Estimates, from a fitted model

# ML-estimated E_g [electronvolts]; ML-estimated thermal conductivity κ [W m⁻¹ K⁻¹]
MgPb4S5: 1.3 0.80
Hf1 Na2 O6 Ti1: 3.5 2.74
F4 Na1 Tl1: 5.2 1.72
Mg₀.₂₄Zn₀.₇₆O: 3.8 18.5
Cl4 La1 N1 Zr1: 3.8 1.11
As4 Ga3 In9 S24: 2.3 0.90
N₀.₀₂Mn₀.₉₈O: 3.8 7.1
Ag1 As1 In2 Se2: 0.79 1.32